Surrogate-model predictions

compound; symmetry; case; method; result
β-Ga2O3; -; C_O substitution next to substitutional Fe on the Ga sublattice; ML-HSE06; charge-conserving binding energy for C_O(+4) + Fe_Ga(+1) → C_O–Fe_Ga(+5) 0.16 eV
zircon-type HfSiO4; -; Lu on Hf's site next to Re on Hf's site; ML-predicted HSE06; energy lowering upon pairing, Lu_Hf(-1) + Re_Hf(+3) → Lu_Hf–Re_Hf(+2) 0.79 eV
3C-SiC; -; single Ga atom replacing C immediately neighbouring As at a site normally held by C; ML-HSE06; binding energy (positive if they attract) (As_C(+1) + Ga_C(0) → As_C–Ga_C(+1)) 0.14 eV
rock-salt MgO; -; Be in place of one Mg atom paired with Sb replacing a Mg atom; estimated HSE06; binding energy of the pair in charge state +3 0.55 eV
α-quartz SiO2; -; Be on Si's site next to Fe on Si's site; surrogate HSE06; binding energy of the complex formed via Be_Si(0) + Fe_Si(0) → Be_Si–Fe_Si(0) 1.46 eV
monoclinic HfO2; -; Cd-on-Hf substitution in the first coordination shell of Se occupying one O site; estimated HSE06; fixed-charge binding energy for Cd_Hf(0) + Se_O(+6) → Cd_Hf–Se_O(+6) 2.54 eV
α-Al2O3; -; Ag_Al-N_O complex; ML-estimated HSE06; energy released by the reaction Ag_Al(-1) + N_O(0) → Ag_Al–N_O(-1) 0.99 eV
wurtzite ZnO; P63mc; nearest-neighbour configuration of a single Mo atom replacing Zn and Cu on the Zn sublattice; ML-predicted HSE06; binding energy (positive if they attract) (Cu_Zn(0) + Mo_Zn(+2) → Cu_Zn–Mo_Zn(+2)) 0.22 eV
beta-Si3N4; -; Hf occupying one Si site directly beside the Cr interstitial; ML-estimated HSE06; binding energy at E_F = the valence band's top 0.37 eV
antiferrodistortive SrTiO3; -; substitutional tantalum on the strontium sublattice beside substitutional carbon on the oxygen sublattice; ML-estimated HSE06; binding energy (positive if they attract) (C_O(0) + Ta_Sr(+3) → C_O–Ta_Sr(+3)) 1.01 eV
zinc-blende GaAs; -; N_As substitutional defect and an interstitial Ni atom side by side; ML-predicted HSE06; binding energy (Fermi level at mid-gap) 0.29 eV
wurtzite GaN; -; nearest-neighbor pair of an extra, interstitial Cr atom and As in place of one Ga atom; estimated HSE06; defect-pair binding energy for As_Ga(0) + Cr_i(+1) → As_Ga–Cr_i(+1) 1.15 eV
wurtzite AlN; -; As_N substitution paired with Zr at an Al site; ML-HSE06; neutral-state association energy 0.41 eV
monoclinic ZrO2; P21/c; complex of an aluminum atom occupying a zirconium site and a Si_Zr substitution; ML-estimated HSE06; binding energy (Fermi level at mid-gap) 0.68 eV
HfZrO4; Pc; Y-on-Hf substitution adjacent to substitutional Ca on the Hf site, an ordered alloy; surrogate HSE06; binding energy associated with Ca_Hf(-2) + Y_Hf(-1) → Ca_Hf–Y_Hf(-3) -0.32 eV
hexagonal BN; -; complex of B replacing a N atom and Cl replacing a N atom; ML-estimated HSE06; binding energy at E_F = mid-gap 1.89 eV
silicon; -; nearest-neighbour configuration of a single Sc atom replacing Si and one Ga atom in place of a host Si atom; estimated HSE06; binding energy in the neutral charge state 1.21 eV
germanium; -; copper interstitial beside substitutional chromium on the germanium sublattice; ML-predicted HSE06; binding energy with pair and constituents neutral 0.28 eV
2H-WSe2; -; strontium atom occupying a tungsten site beside gallium in place of one tungsten atom; surrogate HSE06; energy gain upon Ga_W(-1) + Sr_W(-1) → Ga_W–Sr_W(-2) 0.83 eV
rutile GeO2; -; nearest-neighbor pair of a Sb_Ge substitution and a Li_Ge substitution; estimated HSE06; energy gain upon Li_Ge(-2) + Sb_Ge(+1) → Li_Ge–Sb_Ge(-1) 1.12 eV
InGaZnO4; P2/m; complex of an interstitial Na atom and one As atom in place of a host O atom at nearest-neighbour separation, an ordered alloy; ML-HSE06; complex binding energy with E_F at the valence band's top -1.38 eV
zinc-blende SiGe; F-43m; C_Ge-N_Si pair, an ordered alloy; estimated HSE06; fixed-charge binding energy for C_Ge(0) + N_Si(-1) → C_Ge–N_Si(-1) 0.49 eV
cubic GaP; -; Al_Ga-O_P complex; ML-predicted HSE06; charge-neutral pair binding energy 0.41 eV
bulk 2H-WS2; -; B on W's site next to Cl on S's site; ML-HSE06; binding energy (Fermi level at mid-gap) 1.72 eV
wurtzite BeO; P63mc; C_Be-S_O pair; ML-predicted HSE06; fixed-charge binding energy for C_Be(-2) + S_O(0) → C_Be–S_O(-2) 2.33 eV
anatase (TiO2); -; complex of a single In atom replacing Ti and a single C interstitial at nearest-neighbour separation; estimated HSE06; binding energy (positive if they attract) (In_Ti(-1) + C_i(+1) → In_Ti–C_i(0)) 0.31 eV
bixbyite In2O3; Ia-3; 1NN complex of Be on the In sublattice with W occupying one In site; ML-estimated HSE06; binding energy (positive if they attract) (between neutral defects) 2.91 eV
zinc-blende InP; -; complex of zinc substituting for indium and an extra, interstitial nitrogen atom; surrogate HSE06; binding energy (positive if they attract) (Zn_In(-1) + N_i(+1) → Zn_In–N_i(0)) 0.81 eV
C; Fd-3m; Sn substituting for C paired with interstitial N; surrogate HSE06; binding energy of the -1 complex 0.69 eV
bixbyite Y2O3; -; nearest-neighbour pair of substitutional Hf on the Y site and one Nb atom in place of a host Y atom; surrogate HSE06; binding energy of the +3 complex -0.29 eV
rutile SnO2; -; nearest-neighbor pair of a Sr_Sn substitution and a Ca atom occupying a Sn site; surrogate HSE06; binding energy (positive if they attract) (Ca_Sn(-1) + Sr_Sn(-1) → Ca_Sn–Sr_Sn(-2)) 0.77 eV